Estimates, from a fitted model

# ML-estimated fundamental gap [electronvolts]; ML-estimated enthalpy of formation [eV/at.]; ML-estimated thermal conductivity λ [W m⁻¹ K⁻¹]; ML-estimated melting point T_m [K]; ML-estimated Debye temperature Θ_D [K]
NaGa₀.₉Co₀.₁O₂ = 3.3 -2.10 4.67 1540 417
H₁.₉₅F₀.₀₅ (P6₃/mmc, No. 194) = 13.4 -0.01 3.53 30.5 145
PbSe0.04S0.96 = 0.43 -0.50 1.69 1337 189
Sr₃Ga₂(PS₄)₄ = 3.4 -1.04 1.12 1125 271
RbSn₀.₁₄Si₀.₈₆Br₃ = 2.7 -1.31 0.485 620 134
TlGe₂GaS₆ = 2.7 -0.59 1.00 959 223
Sn₂Ge₂Te₂S₃ = 1.1 -0.36 0.78 832 180
Hg2.82Sn0.18AsS4Br = 2.4 -0.32 0.422 793 161
Li₃BS₁.₅Te₁.₅ = 2.9 -0.92 1.91 851 212
Ge₂Te₀.₉₅SeS₀.₀₅ = 0.70 -0.21 0.78 818 193
RbHS (rubidium hydrogen sulfide) = 4.4 -0.90 1.53 591 175
Ge₀.₉Sn₀.₁Te = 0.62 -0.22 1.24 823 206
Li₂SrSnO₄ = 4.5 -2.40 3.47 1777 445
SeF = 3.2 -0.97 1.65 324 148
Te₃As₁.₆P₀.₄ = 0.71 -0.03 0.91 661 179
CrGaAs₂ = 0.71 -0.32 7.0 1237 305